Surrogate-model predictions

hexagonal Cr2AlC (0001) on top of tetragonal Ti3Ge (101); surrogate r2SCAN+rVV10; work of interfacial separation: 4.53 J m⁻²
Pt (111) on Ti-terminated Ti3AlC2 (0001); surrogate r2SCAN+rVV10 (remark: this method has passed no lab check, and failed one on pairs that react); work of separation (WoS): 6.14 J m⁻²
cubic CaS (100) on top of stannite-type Cu2CdGeTe4 (001); surrogate r2SCAN+rVV10; work of interfacial separation: 0.5 J m⁻²
cubic LiCl (100) on top of B1 KF (100); surrogate r2SCAN+rVV10; work of interfacial separation: 0.34 J m⁻²
Im-3m Li(110) on Pm-3m YPt3(110); surrogate r2SCAN+rVV10; work of interfacial separation: 3.41 J m⁻²
cubic LaH2 (111) on top of trigonal ZrTe2 (0001); surrogate r2SCAN+rVV10; work of interfacial separation: 1.71 J m⁻²
rhombohedral perovskite LaCuO3 (10-14) on top of hexagonal GaN (11-20); surrogate r2SCAN+rVV10 (remark: this method failed a lab check: work of separation); work of interfacial separation: 1.9 J m⁻²
monoclinic TiO (201) on top of tetragonal Ba2ZrO4 (001); surrogate r2SCAN+rVV10 (remark: this method failed a lab check: work of separation); work of interfacial separation: 1.74 J m⁻²
orthorhombic Ni2Si (001) on top of bcc Cr (110); surrogate r2SCAN+rVV10; work of interfacial separation: 4.24 J m⁻²
orthorhombic LaGaO3 (100) on top of orthorhombic CaSnO3 (100); surrogate r2SCAN+rVV10; work of interfacial separation: 3.25 J m⁻²
A15 W (111) on top of face-centered cubic Rh (111); surrogate r2SCAN+rVV10; work of interfacial separation: 5.77 J m⁻²
monoclinic TaSe3 (10-2) on top of tetragonal Ti2N (110); surrogate r2SCAN+rVV10; work of interfacial separation: 3.18 J m⁻²
cubic ScAl3 (110) on top of tetragonal TiH2 (101); surrogate r2SCAN+rVV10; work of interfacial separation: 1.76 J m⁻²
CsCl-type TiRe (100) on top of rhombohedral RbErO2 (10-14); surrogate r2SCAN+rVV10 (remark: this method failed a lab check: work of separation); work of interfacial separation: 1.46 J m⁻²
rhombohedral Ni3Se2 (10-11) on top of tetragonal CrO2 (100); surrogate r2SCAN+rVV10; work of interfacial separation: 0.88 J m⁻²
tetragonal Ti2N (111) on top of 4H-CdBr2 (0001) [4H polytype]; surrogate r2SCAN+rVV10 (remark: this method failed a lab check: work of separation); work of interfacial separation: 1.42 J m⁻²
Im-3m Li(100) on Pm-3m ScPd3(100); surrogate r2SCAN+rVV10; work of interfacial separation: 2.71 J m⁻²
K (110) on Ca-terminated CaSnO3 (010); surrogate r2SCAN+rVV10 (remark: this method failed a lab check: a work of adhesion's change between two substrates); work of separation (WoS): 0.5 J m⁻²
I-42d CuBSe2(101) on P21 HfZrO4(10-2) [ferroelectric hafnia (210)]; surrogate r2SCAN+rVV10; work of interfacial separation: 1.26 J m⁻²
delafossite PtCoO2 (0001) on top of cuprite Cu2O (110); surrogate r2SCAN+rVV10 (remark: this method failed a lab check: work of separation); work of interfacial separation: 3.27 J m⁻²
P42/mnm RuO2(100) on Ia-3 Gd2O3(110); surrogate r2SCAN+rVV10 (remark: this method failed a lab check: work of separation); work of interfacial separation: 2.08 J m⁻²
Mo (110) on Ti-terminated Ti2AlC (0001); surrogate r2SCAN+rVV10 (remark: this method has passed no lab check, and failed one on pairs that react); work of separation (WoS): 5.36 J m⁻²
tetragonal BaHI (001) on top of cubic antiperovskite K3OI (100); surrogate r2SCAN+rVV10; work of interfacial separation: 0.23 J m⁻²
Fd-3m C(100) on Fm-3m SrPo(100); surrogate r2SCAN+rVV10; work of interfacial separation: 0.84 J m⁻²
P4/mmm NbIr(110) on F-43m GaSb(100); surrogate r2SCAN+rVV10 (remark: this method failed a lab check: work of separation); work of interfacial separation: 2.9 J m⁻²
P6/mmm CoSn(0001) on C2/m CuNbO3(021); surrogate r2SCAN+rVV10 (remark: this method failed a lab check: work of separation); work of interfacial separation: 1.33 J m⁻²
tetragonal AgYTe2 (101) on top of hexagonal LaSeF (0001); surrogate r2SCAN+rVV10; work of interfacial separation: 1.08 J m⁻²
trigonal Ni2In3 (10-10) on top of tetragonal Ga2Te5 (100); surrogate r2SCAN+rVV10 (remark: this method failed a lab check: work of separation); work of interfacial separation: 1.12 J m⁻²
cubic LuNiSb (100) on top of matlockite-type BaHCl (001); surrogate r2SCAN+rVV10; work of interfacial separation: 0.96 J m⁻²
hexagonal TaB2 (0001) on top of rhombohedral B6P (01-12); surrogate r2SCAN+rVV10 (remark: this method failed a lab check: work of separation); work of interfacial separation: 4.85 J m⁻²
Fd-3m Bi2Ru2O7(111) on Cmcm FeAl6(001); surrogate r2SCAN+rVV10; work of interfacial separation: 3.7 J m⁻²
orthorhombic Ti6Ge5 (011) on top of hexagonal La (0001); surrogate r2SCAN+rVV10; work of interfacial separation: 2.5 J m⁻²